Ba<sub>7</sub>HgTe<sub>7</sub> [P4/nmm, no. 129] by ML-r2SCAN → electron Frohlich coupling 2.20
CuGa3P2Te2 [P-4m2] by ML-r2SCAN → electron Frohlich coupling 0.111
Mg<sub>2</sub>CdAs<sub>2</sub> [P1, no. 1] by ML-r²SCAN+rVV10 and r²SCAN → electron Frohlich coupling 0.39
ZnAl2Se3O [P1] by ML-r2SCAN → electron Frohlich coupling 0.69
Sr2AuSb [Fm-3m] by ML-r²SCAN+rVV10 and r²SCAN → electron Frohlich coupling 0.250
TaCuO<sub>3</sub> [P2<sub>1</sub>/c, no. 14] by ML-r2SCAN → electron Frohlich coupling 1.74
ScP3S6 [P21/m] by ML-r²SCAN+rVV10 and r²SCAN → electron Frohlich coupling 1.18
AgInHfO<sub>4</sub> [Imma, no. 74] by ML-r2SCAN → electron Frohlich coupling 1.53